Estimates from a network trained on simulations (not simulated directly)

- AlSb/In₀.₅Ga₀.₅As₀.₅Sb₀.₅ heterostructure grown on GaSb(001): ML-HSE06+SOC (remark: this method failed a lab check) valence-band offset (AlSb minus In₀.₅Ga₀.₅As₀.₅Sb₀.₅) -0.17 eV
- O in Ni at 450 K: ML-r2SCAN grain-boundary segregation free energy ΔG_seg -1.33 eV